At the ML-r²SCAN+rVV10 level, Ge2VS7 (C2/m) (at 300 K) shows a phonon thermal conductivity of the isotopically pure crystal of 2.6 W/(m K).

At the ML-r²SCAN+U level, Sc$_{2}$TiCo$_{3}$Si$_{2}$O$_{12}$ (P$\bar{1}$, no. 2) (at 300 K) shows a phonon thermal conductivity of the isotopically pure crystal of 5 W/(m K).

According to ML-r²SCAN, Zn$_{2}$O (Pn$\bar{3}$m, no. 224) (at 300 K) has a phonon thermal conductivity of the isotopically pure crystal of 5 W/(m K).

According to ML-r²SCAN+U, Li$_{3}$FeCu$_{2}$TeO$_{10}$ (P3, no. 143) (at 300 K) has a phonon thermal conductivity of the isotopically pure crystal of 7 W/(m K).

At the ML-r²SCAN level, Cu$_{6}$BTaS$_{8}$ (Cc, no. 9) (at 300 K) shows a phonon thermal conductivity of the isotopically pure crystal of 2.9 W/(m K).

At the ML-r²SCAN level, GaVF$_{6}$ (P$\bar{1}$, no. 2) (at 300 K) shows a phonon thermal conductivity of the isotopically pure crystal of 8 W/(m K).

According to ML-r²SCAN, NaHoS$_{2}$ (R$\bar{3}$m, no. 166) (at 300 K) has a phonon thermal conductivity of the isotopically pure crystal of 4 W/(m K).

According to ML-r²SCAN+rVV10, Na$_{3}$NbSe$_{4}$ (Fdd2, no. 43) (at 300 K) has a phonon thermal conductivity of the isotopically pure crystal of 0.5 W/(m K).